Calculated results with some random noise added

compound & symmetry & case & theory & remark & migration barrier (in all three dimensions) [eV] \\
\hline
LaAlO3 & R-3c & F substituting O and migrating via a O vacancy in charge state +1, rhombohedral & approximate r2SCAN & At the highest saddle the closed shell isn't the lowest electronic state & 3.34 \\